Neural-network predictions for materials that may not exist (not calculations)

We ran ML-DFT-r2SCAN on YFe3(BO3)4 (space group R32, #155) (remark: without LO-TO splitting) and found that its ω_max(Γ) is 1306 cm⁻¹. We ran ML-HSE06 with spin–orbit coupling on the In0.125Al0.8125Ga0.0625As0.6875P0.3125/Zn0.3125Cd0.6875S interface on a (001) GaAs substrate (remark: this method failed a lab check) and found that its valence band step from Zn0.3125Cd0.6875S to In0.125Al0.8125Ga0.0625As0.6875P0.3125 is 1.02 eV. When Er2PuU2InSe9(0001) (space group P31m, #157) is calculated with ML-r²SCAN+rVV10 (remark: 4f levels left out), the E_vac − E_VBM is 5.11 eV. When the (10-10) surface of Rb2NaW3O12 (space group P321) is calculated with ML-DFT-r2SCAN, the E_vac − E_VBM is 6.46 eV. When the InAs/In0.25Al0.375Ga0.375As interface on a (001) In0.55Ga0.45As substrate is calculated with ML-HSE06 with spin–orbit coupling (remark: this method failed a lab check), the conduction band step from InAs to In0.25Al0.375Ga0.375As is 0.62 eV. We ran ML-HSE06 with spin–orbit coupling on GaAs0.8125Sb0.1875/InAs on Al0.6875Ga0.3125Sb(001) (remark: this method failed a lab check) and found that its valence band step from InAs to GaAs0.8125Sb0.1875 is 0.41 eV. We ran ML-r²SCAN+U on Pt2V2O7(021) (space group C2/m, #12) (from the bulk band edges) and found that its E_vac − E_VBM is 6.38 eV. When Mg11As4Se5 (space group I-4m2, #119) (temperature: 300) is calculated with ML-DFT-r2SCAN, the average lattice thermal conductivity κ_L at room temperature without isotope scattering (Boltzmann transport equation, r2SCAN) is 4.4 W/(m K). When CaBiTaO5 (space group Pbca) (at 300 K) is calculated with ML-DFT-r2SCAN, the isotopically pure lattice thermal conductivity is 1.87 W/(m K). When a single Y ↔ Au site swap in Y4Au3Zn (space group Pmm2, #25) (charge: 0) is calculated with ML-DFT-r2SCAN, the antisite pair formation energy (nearby sites) is 2.29 eV. When the β-Al1.5In0.5O3/β-Al1.25Ga0.75O3 interface on a (−201) β-Al0.5Ga1.5O3 substrate is calculated with an ML model of a dielectric-dependent hybrid with spin–orbit coupling (remark: this method failed a lab check), the conduction band step from β-Al1.5In0.5O3 to β-Al1.25Ga0.75O3 is 0.10 eV. When Ti9N10(010) (space group Cmmm, #65) is calculated with ML-DFT-r2SCAN, the WF is 2.99 eV.